Estimated by a model fitted to DFT

{"compound": "CaTe(100) [Fm-3m]/NaRhO2(10-14) [R-3m]", "method": "ML-r2SCAN+rVV10", "W_sep [J/m^2]": 0.78}
{"compound": "GeSe(001) [Pnma]/Cu3NbSe4(100) [P-43m]", "method": "ML-r2SCAN+rVV10", "W_sep [J/m^2]": 0.47}
{"compound": "Co2MnSn(111) [Fm-3m]/BeO(11-20) [P6_3mc]", "method": "ML-r2SCAN+rVV10", "remark": "this method failed a lab check: work of separation", "W_sep [J/m^2]": 1.14}
{"compound": "SiC2N4(100) [Pn-3m]/CuGaO2(01-12) [R-3m]", "method": "ML-r2SCAN+rVV10", "W_sep [J/m^2]": 0.94}
{"compound": "PtGeSe(100) [Pca2_1]/PtAs2(100) [Pa-3]", "method": "ML-r2SCAN+rVV10", "W_sep [J/m^2]": 2.14}
{"compound": "Ga(010) on Mo-ended Mo3Si(110) (A15 structure)", "method": "ML-r2SCAN+rVV10", "remark": "this method has passed no lab check, and failed one on pairs that react", "W_sep [J/m^2]": 4.3}
{"compound": "Ag2F(10-10) [P-3m1]/Ga2Te5(121) [I4/m]", "method": "ML-r2SCAN+rVV10", "remark": "this method failed a lab check: work of separation", "W_sep [J/m^2]": 0.99}
{"compound": "Ir(111) coating on Ta2O5(100)", "method": "ML-r2SCAN+rVV10", "remark": "this method failed a lab check: a work of adhesion's change between two substrates", "W_sep [J/m^2]": 1.11}
{"compound": "Ni3S2(10-11) [R32]/BaZnF4(010) [Cmc2_1]", "method": "ML-r2SCAN+rVV10", "remark": "this method failed a lab check: work of separation", "W_sep [J/m^2]": 0.38}
{"compound": "Zn(0001) on Li3PO4(110) (lithiophosphate structure)", "method": "ML-r2SCAN+rVV10", "remark": "this method failed a lab check: a work of adhesion's change between two substrates", "W_sep [J/m^2]": 0.39}
{"compound": "AgAlTe2(110) [I-42d]/Cs2PbCl6(100) [Fm-3m]", "method": "ML-r2SCAN+rVV10", "W_sep [J/m^2]": 0.24}
{"compound": "TiRe(100) [Pm-3m]/PtS(001) [P4_2/mmc]", "method": "ML-r2SCAN+rVV10", "remark": "this method failed a lab check: work of separation", "W_sep [J/m^2]": 4.11}
{"compound": "Hf(10-10) [P6_3/mmc]/TiC(100) [Fm-3m]", "method": "ML-r2SCAN+rVV10", "W_sep [J/m^2]": 3.71}
{"compound": "Rh(111) coating on RuSi(110)", "method": "ML-r2SCAN+rVV10", "remark": "this method has passed no lab check, and failed one on pairs that react", "W_sep [J/m^2]": 4.61}
{"compound": "ZnSe2(110) [Pa-3]/PbSe(100) [Fm-3m]", "method": "ML-r2SCAN+rVV10", "W_sep [J/m^2]": 0.47}
{"compound": "NbGe2(0001) [P6_222]/PtSe2(0001) [P-3m1]", "method": "ML-r2SCAN+rVV10", "W_sep [J/m^2]": 1.03}
{"compound": "Cs(100) [Im-3m]/AuSn(10-10) [P6_3/mmc]", "method": "ML-r2SCAN+rVV10", "W_sep [J/m^2]": 1.06}
{"compound": "Ru(0001) on RuB2(110) (ruthenium diboride structure)", "method": "ML-r2SCAN+rVV10", "remark": "this method has passed no lab check, and failed one on pairs that react", "W_sep [J/m^2]": 4.58}
{"compound": "Cu(100) [Fm-3m]/TiH2(101) [I4/mmm]", "method": "ML-r2SCAN+rVV10", "W_sep [J/m^2]": 2.52}
{"compound": "Ti2GaN(0001) [P6_3/mmc]/PaAs(100) [Fm-3m]", "method": "ML-r2SCAN+rVV10", "W_sep [J/m^2]": 3.21}
{"compound": "IrSi(011) [Pnma]/CdP2(100) [Pna2_1]", "method": "ML-r2SCAN+rVV10", "remark": "this method failed a lab check: work of separation", "W_sep [J/m^2]": 1.55}
{"compound": "TiTc(111) [Pm-3m]/TaB(001) [Cmcm]", "method": "ML-r2SCAN+rVV10", "W_sep [J/m^2]": 5.07}
{"compound": "I4/mcm Ta2Ni(110) on Fm-3m Au(110)", "method": "ML-r2SCAN+rVV10", "W_sep [J/m^2]": 4.34}
{"compound": "Zr(0001) [P6_3/mmc]/YScO3(110) [Pnma]", "method": "ML-r2SCAN+rVV10", "remark": "this method failed a lab check: work of separation", "W_sep [J/m^2]": 2.22}